Approximate values from a learned model.

We ran ML-HSE06+D3 on SmSbOTe2 (Pnma, no. 62) and found that its E_form is -1.54 eV/atom.
When YbZn2In8Ga2Ag2 (P-6c2, no. 188) is calculated with ML-r2SCAN, the E_form is -0.09 eV/atom.